Estimates, from a fitted model

For each compound: ML-estimated band gap [eV]; ML-estimated heat conductivity [W m⁻¹ K⁻¹]; ML-estimated Debye temperature [K]
Tl₂InCrSe₄ = 0.96 0.495 160
Sr₃Nd₂P₆N₁₀O₁₄ = 4.80 1.45 390
erbium trihydride (ErH₃) = 2.55 6.7 420
Ag₂Ga₁.₆In₀.₄Te₃S = 1.44 0.61 180
GeMn₂S₃.₅Te₀.₅ = 2.13 1.49 270
NaCu0.5Ba0.5OF = 2.51 2.68 350
Ca2CdN8NiSi4 = 3.15 5.2 620
Nd₀.₁Sm₀.₉FeO₃ = 2.07 4.10 480